Surrogate-model predictions

## zinc-blende GaAs (No. 216), Ba-for-Ga substitution adjacent to interstitial Cu (Ba_Ga–Cu_i)
ML-predicted HSE06 results
remark: shallow levels aren't counted
(0/+) defect level above the top of the valence band: 0.14 eV

## cuprite (Cu2O), Al-for-Cu substitution adjacent to a Ge-for-Cu substitution (Al_Cu–Ge_Cu)
estimated HSE06 results
remark: shallow levels aren't counted
(0/+) defect level above the top of the valence band: 1.51 eV

## ceria (CeO2), Sn-for-Ce substitution adjacent to interstitial Cr (Sn_Ce–Cr_i)
estimated HSE06 results
remark: shallow levels aren't counted
(0/+) defect level above the top of the valence band: 2.89 eV

## wurtzite AlN (P63mc), C on Al's site next to interstitial Co
surrogate HSE06 results
remark: shallow levels aren't counted
(2−/−) defect level above the top of the valence band: 4.43 eV

## β-Ga2O3, interstitial F adjacent to interstitial Ga (F_i–Ga_i)
surrogate HSE06 results
remark: shallow levels aren't counted
(0/2+) defect level above the top of the valence band: 4 eV

## o-HfO2 (No. 29), S-for-O substitution adjacent to interstitial Ni (S_O–Ni_i)
surrogate HSE06 results
remark: shallow levels aren't counted
(4−/3−) defect level above the top of the valence band: 6.07 eV

## Si-I, N substitutional adjacent to a Pd substitutional (N_Si–Pd_Si)
ML-estimated HSE06 results
remark: shallow levels aren't counted
(0/+) defect level above the top of the valence band: 0.42 eV

## beta-Si3N4, Ge-for-Si substitution adjacent to interstitial C (Ge_Si–C_i)
ML-predicted HSE06 results
remark: shallow levels aren't counted
(4−/2−) defect level above the top of the valence band: 5.6 eV

## alpha-Al2O3 (R-3c), Na on Al's site next to P on O's site
surrogate HSE06 results
remark: shallow levels aren't counted
(2−/−) defect level above the top of the valence band: 3.97 eV

## cubic Y2O3 (No. 206), B-for-Y substitution adjacent to a Ca-for-Y substitution (B_Y–Ca_Y)
surrogate HSE06 results
remark: shallow levels aren't counted
(−/0) defect level above the top of the valence band: 1.3 eV

## Hf1 O4 Zr1 (No. 7), Ga-for-O substitution adjacent to an In-for-Hf substitution (Ga_O–In_Hf), ordered alloy structure
ML-estimated HSE06 results
remark: shallow levels aren't counted
(3−/2−) defect level above the top of the valence band: 4.38 eV

## monoclinic ZrO2, C-for-O substitution adjacent to a Li-for-Zr substitution (C_O–Li_Zr)
estimated HSE06 results
remark: shallow levels aren't counted
(3+/5+) defect level above the top of the valence band: 1.27 eV

## cubic InP (No. 216), C-for-In substitution adjacent to interstitial vanadium
ML-predicted HSE06 results
remark: shallow levels aren't counted
(0/+) defect level above the top of the valence band: 1 eV

## 2H-WSe2 (P63/mmc), Ta on W's site next to Ti on W's site
ML-predicted HSE06 results
remark: shallow levels aren't counted
(3−/2−) defect level above the top of the valence band: 1.17 eV

## cubic Sc2O3, Zn-for-Sc substitution adjacent to an O vacancy defect (Zn_Sc–Vac_O)
estimated HSE06 results
remark: shallow levels aren't counted
(2−/−) defect level above the top of the valence band: 5.5 eV

## wurtzite BeO, Li-for-Be substitution adjacent to a Re-for-Be substitution (Li_Be–Re_Be)
ML-predicted HSE06 results
remark: shallow levels aren't counted
(2−/−) defect level above the top of the valence band: 7.9 eV

## Hf1 O4 Si1 (No. 141), Fe-for-Hf substitution adjacent to a Sn-for-Si substitution (Fe_Hf–Sn_Si)
estimated HSE06 results
remark: shallow levels aren't counted
(−/0) defect level above the top of the valence band: 1.59 eV

## hexagonal GaN, Li-for-Ga substitution adjacent to a Ga vacancy defect (Li_Ga–Vac_Ga)
estimated HSE06 results
remark: shallow levels aren't counted
(2−/−) defect level above the top of the valence band: 1.89 eV

## InGaZnO4 (P2/m), Be on Ga's site next to interstitial Cr, an ordered alloy
estimated HSE06 results
remark: shallow levels aren't counted
(2+/3+) defect level above the top of the valence band: 0.52 eV

## 4H-SiC, Au-for-C substitution adjacent to a Ti-for-Si substitution (Au_C–Ti_Si)
ML-estimated HSE06 results
remark: shallow levels aren't counted
(−/0) defect level above the top of the valence band: 1.45 eV

## rock-salt MgO, Li-for-Mg substitution adjacent to interstitial Mn (Li_Mg–Mn_i)
surrogate HSE06 results
remark: shallow levels aren't counted
(+/2+) defect level above the top of the valence band: 2.21 eV

## rutile SnO2 (P42/mnm), Li on Sn's site next to interstitial C
ML-HSE06 results
remark: shallow levels aren't counted
(2+/3+) defect level above the top of the valence band: 0.4 eV

## zircon (ZrSiO4), Hf-for-Si substitution adjacent to a Hf-for-Si substitution (Hf_Si–Hf_Si)
ML-predicted HSE06 results
remark: shallow levels aren't counted
(+/2+) defect level above the top of the valence band: 0.05 eV

## h-BN (P63/mmc), Li on B's site next to Mn on B's site
surrogate HSE06 results
remark: shallow levels aren't counted
(−/0) defect level above the top of the valence band: 2.36 eV

## c-BAs, N-for-As substitution adjacent to a Ta-for-B substitution (N_As–Ta_B)
estimated HSE06 results
remark: shallow levels aren't counted
(−/0) defect level above the top of the valence band: 1.49 eV

## cubic In2O3, Ge-for-In substitution adjacent to a S-for-O substitution (Ge_In–S_O)
ML-estimated HSE06 results
remark: shallow levels aren't counted
(3+/5+) defect level above the top of the valence band: 0.57 eV

## sinoite (Si2N2O), P-for-N substitution adjacent to interstitial Cu (P_N–Cu_i)
ML-estimated HSE06 results
remark: shallow levels aren't counted
(+/2+) defect level above the top of the valence band: 0.52 eV

## 2H-MoS2 (No. 194), Sr-for-Mo substitution adjacent to a W-for-Mo substitution (Sr_Mo–W_Mo)
surrogate HSE06 results
remark: shallow levels aren't counted
(−/0) defect level above the top of the valence band: 0.33 eV

## diamond-cubic Ge (Fd-3m), Si on Ge's site next to interstitial N
ML-estimated HSE06 results
remark: shallow levels aren't counted
(−/0) defect level above the top of the valence band: 0.49 eV